Approximate values from a learned model for possibly hypothetical materials (not calculations)

[ML-HSE06] SrCaTi2Ge2O10 [P21]: estimated band gap = 4.56 eV